Estimated by a model fitted to DFT

ML-predicted r2SCAN+rVV10 gives Cmcm ZrSi (010)/Pnma La₂TiO₅ (001) (remark: this method failed a lab check: work of separation) a work of separation per unit area of 1.7 J/m2.